Estimates for ideal, clean interfaces

Compound, Theory, Remark, Work of separation (WoS) [J m⁻²]
P63/mmc Al5C3N(0001) on Cmcm BaPdS2(110), estimated r2SCAN+rVV10, -, 0.66
YGe₃(010) covered by molybdenum phosphide (101̄1), estimated r2SCAN+rVV10, -, 2.74
molybdenum trioxide (100) covered by RbYS₂(112̄0), estimated r2SCAN+rVV10, -, 0.49
P21/c Pt5Se4(001) on P4/mmm MnIr(110), estimated r2SCAN+rVV10, -, 2.52
I4/mmm TiAl3(001) on Im-3m W(111), estimated r2SCAN+rVV10, -, 4.35
cadmium(101̄0) covered by niobium carbide (100), estimated r2SCAN+rVV10, -, 1.14
aluminum nitride (101̄0) covered by bcc tungsten(100), estimated r2SCAN+rVV10, this method failed a lab check: work of separation, 3.2
PdGa(110) covered by tungsten carbide (112̄0), estimated r2SCAN+rVV10, -, 3.5
I4/mmm MoSi2(001) on F-43m ZnS(110), estimated r2SCAN+rVV10, this method failed a lab check: work of separation, 1.1
Cmcm SnSe(010) on P-3m1 MgI2(0001), estimated r2SCAN+rVV10, -, 0.23
zinc pyrovanadate (110) covered by aluminum(100), estimated r2SCAN+rVV10, this method failed a lab check: work of separation, 1.23
Pa-3 SrN2O6(100) on Pnma NaMgF3(101), estimated r2SCAN+rVV10, -, 0.66